Machine-learning estimates, not calculations

Im-3m Na(110) on R-3c AlF3(01-12) / ML-predicted r²SCAN+rVV10 (remark: this method failed a lab check: work of separation) / ideal work of separation (W_sep) 0.8 J m⁻²
Fm-3m NbC(100) on Fm-3m YSe(100) / ML-predicted r²SCAN+rVV10 / ideal work of separation (W_sep) 1.3 J m⁻²
Au(100)/Ti3B4(001) interface / ML-predicted r²SCAN+rVV10 / ideal work of separation (W_sep) 3.3 J m⁻²
P(010)/Ar(111) interface / ML-predicted r²SCAN+rVV10 / ideal work of separation (W_sep) 0.1 J m⁻²
PdCu3(111)/Ti(0001) interface / ML-predicted r²SCAN+rVV10 / ideal work of separation (W_sep) 4.4 J m⁻²
monoclinic Al2O3(100)/SnF4(001) interface / ML-predicted r²SCAN+rVV10 / ideal work of separation (W_sep) 0.2 J m⁻²
HfB2(0001)/Mo2GaC(0001) interface / ML-predicted r²SCAN+rVV10 / ideal work of separation (W_sep) 6.9 J m⁻²
LaPb3(110)/ScGe(010) interface / ML-predicted r²SCAN+rVV10 / ideal work of separation (W_sep) 1.3 J m⁻²
VB2(10-12)/NiS(11-20) interface / ML-predicted r²SCAN+rVV10 / ideal work of separation (W_sep) 3.3 J m⁻²
ZrIr3(111)/CdTe(100) interface / ML-predicted r²SCAN+rVV10 (remark: this method failed a lab check: work of separation) / ideal work of separation (W_sep) 2.1 J m⁻²
Pmn21 WTe2(001) on Pm-3m HoTl(111) / ML-predicted r²SCAN+rVV10 / ideal work of separation (W_sep) 1.1 J m⁻²
Tl2O(0001)/RbI(100) interface / ML-predicted r²SCAN+rVV10 / ideal work of separation (W_sep) 0.3 J m⁻²
V2C(110)/LiTl(100) interface / ML-predicted r²SCAN+rVV10 / ideal work of separation (W_sep) 2.6 J m⁻²
MnSe(100)/TlCl(100) interface / ML-predicted r²SCAN+rVV10 / ideal work of separation (W_sep) 0.3 J m⁻²
CuAl(10-1)/RuSb2(010) interface / ML-predicted r²SCAN+rVV10 (remark: this method failed a lab check: work of separation) / ideal work of separation (W_sep) 1.6 J m⁻²
CoSn(20-21)/MgCl2(0001) interface / ML-predicted r²SCAN+rVV10 (remark: this method failed a lab check: work of separation) / ideal work of separation (W_sep) 0.2 J m⁻²
Cmce Bi2TeO6(010) on P63mc ZnO(11-20) / ML-predicted r²SCAN+rVV10 / ideal work of separation (W_sep) 2.2 J m⁻²
AgTaF6(001)/YOF(0001) interface / ML-predicted r²SCAN+rVV10 / ideal work of separation (W_sep) 0.4 J m⁻²
P4/nmm Ba2OTe(001) on I4mm BaSrTi2O6(110) [perovskite (100)] / ML-predicted r²SCAN+rVV10 / ideal work of separation (W_sep) 0.6 J m⁻²
La(001) bonded to C-terminated Ti3AlC(111) / ML-predicted r²SCAN+rVV10 (remark: this method has passed no lab check, and failed one on pairs that react) / separation work 3 J m⁻²
B13C2(01-12)/K2O(110) interface / ML-predicted r²SCAN+rVV10 (remark: this method failed a lab check: work of separation) / ideal work of separation (W_sep) 1.5 J m⁻²
Bi4Se3(0001)/HoHg(100) interface / ML-predicted r²SCAN+rVV10 / ideal work of separation (W_sep) 2.8 J m⁻²
Ce(001) bonded to LaInO3(100) / ML-predicted r²SCAN+rVV10 (remark: this method failed a lab check: a work of adhesion's change between two substrates) / separation work 2.8 J m⁻²
Fe3Al(100)/HfN(100) interface / ML-predicted r²SCAN+rVV10 / ideal work of separation (W_sep) 3.3 J m⁻²